Output of a DFT surrogate (not calculations)

| Compound | Space group | Theory | 450 nm reflectance [%] |
|---|---|---|---|
| BaBi₃ | P1̄ | ML-r2SCAN+rVV10 | 54 |
| YCuAuGa₂ | I4̄m2 | ML-r2SCAN | 38 |
| Sc₄AgPt₃ | P6₃/mmc | ML-r2SCAN | 27 |
| V₄Si₂CP | P3̄m1 | ML-r2SCAN | 45 |
| Li₂CuP | P6₃/mmc | ML-r2SCAN | 36 |
| Ba2Pt3ScSn4 | P-4m2 | ML-r2SCAN | 42 |
| La₂Ni₃PtAl₂ | P3m1 | ML-r2SCAN | 51 |
| Mg₄PdRuAu₄ | Immm | ML-r2SCAN | 60 |
| Fe₁₀Ni₁₀Ag₃ | Im3̄m | ML-r2SCAN | 58 |
| ScAuZn4 | F-43m | ML-r2SCAN | 54 |
| Sr₂Ni₅Ir₅ | Pmmm | ML-r2SCAN | 64 |
| Mg6Sb2As | P-3m1 | ML-r2SCAN | 46 |
| Cu6Au3Ga2 | C2/m | ML-r2SCAN | 57 |
| Fe₆BeGa | I4₁/amd | ML-r2SCAN | 52 |
| TiPdRu₂ | P4/mmm | ML-r2SCAN | 68 |
| SrMgSc8Co2Au6 | I4/mmm | ML-r2SCAN | 44 |
| CaCu4Au8 | I4/mmm | ML-r2SCAN | 51 |
| Nb2Ir9Pd | P4/mmm | ML-r2SCAN | 65 |
| Zr5Mn3Co2Ge5 | F-43m | ML-r2SCAN | 49 |
| LaIrAl₃ | I4mm | ML-r2SCAN | 48 |
| Sc₃RuAg₂ | Immm | ML-r2SCAN | 43 |
| Ti9Al6Cr5Ga10 | Cmmm | ML-r2SCAN | 50 |
| TaCrMnC₂P | P6₃mc | ML-r2SCAN | 48 |
| Ca₃Fe₂Sb₄ | C2/m | ML-r2SCAN | 42 |
| La3Ni4Y7 | C2/m | ML-r2SCAN | 52 |
| Ta₂CuN | Cmcm | ML-r2SCAN | 53 |
| MgZrAu2Zn2 | P-3m1 | ML-r2SCAN | 50 |
| Ba₃La₃Mg₂Zr₂In₁₂ | P6̄m2 | ML-r2SCAN | 55 |
| Ca₆Mg₅Zn | Cmmm | ML-r2SCAN | 59 |
| ScNiRuZn | Pmmm | ML-r2SCAN | 51 |
| Cr2RuWSe6 | P312 | ML-r2SCAN+rVV10 | 39 |
| ZrRh₆Sn₆ | P6/mmm | ML-r2SCAN | 46 |